Machine-learning estimates (not simulated directly).

Task: estimate the ML-r²SCAN result for Hf6 Mg1 Ta3 Zn2 (space group I4/mmm).
Answer: interband imaginary permittivity ε″ at 0.75 eV 47.4

Task: estimate the ML-r²SCAN result for Ga2 Ir1 Os1 Th3 (space group Imm2).
Answer: interband imaginary permittivity ε″ at 0.75 eV 50.3

Q: What does ML-r²SCAN give for Au9 Cr4 Rh3 (space group P-6m2)?
A: The interband imaginary permittivity ε″ at 0.75 eV is 61.

Q: What does ML-r²SCAN give for IrCoSi2 (space group P4mm)?
A: The interband imaginary permittivity ε″ at 0.75 eV is 15.7.

Task: estimate the ML-r²SCAN result for Cu1 Hf1 Pd1 (space group Fm-3c).
Answer: interband imaginary permittivity ε″ at 0.75 eV 31.8

Task: estimate the ML-r²SCAN result for Ag1 La1 Si3 Sr1 (space group Fmmm).
Answer: interband imaginary permittivity ε″ at 0.75 eV 17.0

Q: What does ML-r²SCAN+rVV10 give for Sb1 Sc1 Se2 (space group Pm)?
A: The interband imaginary permittivity ε″ at 0.75 eV is 4.01.

Q: What does ML-r²SCAN give for As4 Ir3 La2 Rh1 (space group P-4m2)?
A: The interband imaginary permittivity ε″ at 0.75 eV is 30.6.

Q: What does ML-r²SCAN give for Cu2 Li1 Nb1 P2 (space group P-3m1)?
A: The interband imaginary permittivity ε″ at 0.75 eV is 20.5.

Q: What does ML-r²SCAN give for Er1 Mo1 Rh1 Sn1 Zn3 (space group Cm)?
A: The interband imaginary permittivity ε″ at 0.75 eV is 35.6.

Q: What does ML-r²SCAN give for Ge2 Zn2 Zr1 (space group Cmcm)?
A: The interband imaginary permittivity ε″ at 0.75 eV is 44.6.

Q: What does ML-r²SCAN give for Ga2 Li6 Mn3 Zn2 (space group Cmmm)?
A: The interband imaginary permittivity ε″ at 0.75 eV is 38.9.